Approximate values from a learned model for materials that may not exist (not simulated directly)

Compound, Theory, Remark, Contact angle [degrees]
Re(0001)/Mn5Si3-structured Ti5Si3(10−10), ML-r²SCAN+rVV10, this method failed a lab check, 60
TiN(001)/fluorite-structured SrF2(110), ML-r²SCAN+rVV10, this method failed a lab check, 129
Pb(111) on LiTaO3(11−20) (lithium niobate structure), ML-r²SCAN+rVV10, this method failed a lab check, 97
Ca(001) on Co-ended CoSi(111) (FeSi structure), ML-r²SCAN+rVV10, this method failed a lab check, 0